Properties predicted by machine learning for known or invented materials

amorphous Fe60B27Zn4Ti9 by ML-r²SCAN (remark: a learned potential made the glass; the modulus is about 15% above a fully relaxed glass's) -> tensile modulus 180 GPa
Ta2Pd3Se8 [Pbam], at 300 K by ML-r²SCAN -> lattice thermal conductivity κ_l in the absence of isotopic disorder 8.0 W/m·K
La₂Bi₂RhP [P3m1, trigonal] by ML-HSE06 -> estimated energy band gap 0.00 eV
WIr₃/AlGaN₂ (10-10) interface by ML-r²SCAN -> interfacial energy σ 2.69 J m⁻²